According to ML-PBEsol, trigonal LiMgPtIn (space group P3m1) has a resistivity at 300 K of 10.2 μΩ cm.
According to ML-PBEsol, monoclinic Si9Sn3N4O2 (space group P2/m) has a resistivity at 300 K of 29.3 μΩ cm.
At the ML-PBEsol level, tetragonal Ca5P3 (space group P4/nmm) shows a resistivity at 300 K of 82 μΩ cm.
At the ML-r2SCAN level, orthorhombic NbPd9Au2 (space group P21212) shows a resistivity at 300 K of 20.1 μΩ cm.